Machine-learning estimates, not calculations

1. CuAl<sub>2</sub>(211) (I4/mcm)/Pm(0001) (P6<sub>3</sub>/mmc): ML-r2SCAN+rVV10 separation work 2.71 J m⁻²